Values estimated by a neural network for possibly hypothetical materials (not calculations):

BaCd$_{2}$Se$_{3}$ (P-3m1, #164) by ML-r2SCAN, averaged at 300 K, over all directions => mean hole effective mass m$_{h}$* 0.8 mₑ
LiAgYCl5 (C2/c) by ML-r2SCAN+rVV10 => m$_{h}$* 5 mₑ